Machine-learning estimates, not calculations

Compound	Method	Remark	Interfacial work of separation [J/m^2]
PtCoO2(0001)/ZnSe(100) interface	ML-r2SCAN+rVV10	this method failed a lab check: work of separation	2.91
R-3m PdCoO2(01-15) on P42/mnm MgF2(110)	ML-r2SCAN+rVV10	this method failed a lab check: work of separation	0.66
Fm-3m TiN(100) on Ccce AuSn4(110)	ML-r2SCAN+rVV10	-	0.91
HfRu(110)/K2Se(111) interface	ML-r2SCAN+rVV10	this method failed a lab check: work of separation	0.79
Pna21 ZnCl2(010) on F-43m TiPtSn(110)	ML-r2SCAN+rVV10	-	1.25
SrCO3(101)/c-BN(100) interface	ML-r2SCAN+rVV10	-	1.38
Ti3AlC(110)/PbSe(110) interface	ML-r2SCAN+rVV10	this method failed a lab check: work of separation	2.88
YbSi2(10-11)/TbHg(100) interface	ML-r2SCAN+rVV10	-	2.3
V3B4(001)/PrN(100) interface	ML-r2SCAN+rVV10	this method failed a lab check: work of separation	2.36
CaHI(001)/Si3Ge(210) [diamond structure (310)] interface	ML-r2SCAN+rVV10	-	0.22
Pt(100)/Ge2Sb2Te5(0001) interface	ML-r2SCAN+rVV10	this method failed a lab check: work of separation	1.92
hexagonal NbN(10-11)/PdGe(011) interface	ML-r2SCAN+rVV10	-	2.77
Pm-3m RbMnF3(100) on P-3m1 TiS2(0001)	ML-r2SCAN+rVV10	-	0.37
Pnma PtGe(101) on I41md NbP(103)	ML-r2SCAN+rVV10	-	2.24
NbIr(101)/AlSb(110) interface	ML-r2SCAN+rVV10	this method failed a lab check: work of separation	2.2
ZrTe5(010)/La2O2S(0001) interface	ML-r2SCAN+rVV10	this method failed a lab check: work of separation	0.31